Calculated results with some random noise added

Formula & Symmetry & System & Method & Remark & Result \\
\hline
cubic diamond (C) & - & P substituting for C immediately neighbouring Ge on the C sublattice & approximate HSE06 & at or just beyond a band edge in HSE06 & ε(0/-1) measured down from the conduction band edge -0.49 eV \\
hexagonal La2O3 & - & N_O substitutional defect and Hf substituting for La on neighbouring sites & approximate HSE06 & the host may rearrange around Hf_La–N_O(+6); Hf_La–N_O(+6) may not be converged; Hf_La–N_O(+5) may not be converged & charge transition level (+6/+5) below the conduction band minimum 4.11 eV \\
fluorite CeO2 & - & Sc_Ce-V_O complex & approximate HSE06 & - & CBM-referenced depth of ε(+2/+1) 2.86 eV \\
β-Si3N4 & - & Mg on Si's site next to P on Si's site & approximate HSE06 & - & depth of the -1/-3 level below the CBM 1.44 eV \\
zinc-blende GaAs & - & substitutional zinc on the gallium sublattice beside an O_As substitution & approximate HSE06 & the host may rearrange around O_As–Zn_Ga(-2); at or just beyond a band edge in HSE06 & transition level below conduction band (0/-2) -0.12 eV \\
monoclinic HfO2 & - & S on O's site & approximate HSE06 & the host may rearrange around S_O(+6); S_O(+6) may not be converged & depth of the +6/+4 level below the CBM 4.55 eV \\
MgO & Fm-3m & complex of one Ga atom in place of a host Mg atom and a single Ga atom replacing Mg at nearest-neighbour separation & approximate HSE06 & - & CBM-referenced depth of ε(+2/0) 1.1 eV \\
ZB InP & - & P_In substitution beside a Be_In substitution & approximate HSE06 & - & CBM-referenced depth of ε(0/-1) 0.72 eV \\
cubic In2O3 & - & vacancy of O next to a vacancy of O & approximate HSE06 & - & charge transition level (+4/+2) below the conduction band minimum 1.12 eV \\
wurtzite GaN & P63mc & nearest-neighbor pair of a missing Ga atom and Sc on the Ga site & approximate HSE06 & Sc_Ga–v_Ga can rearrange into a lower defect & CBM-referenced depth of ε(+1/0) 2.43 eV \\